Estimated by a model fitted to DFT

With surrogate DFT-r2SCAN, we obtain for interstitial S (S_i) diffusion in diamond-cubic C in Fd-3m, #227 (-2 charge state) a migration barrier of 3.98 eV.

With ML-predicted DFT-HSE06, we obtain for Fe on Al's site next to Ge on Al's site in α-Al2O3 in R-3c an E_b (Fe_Al′′ + Ge_Al′ → (Fe_Al–Ge_Al)′′′, positive means attraction) of -0.33 eV.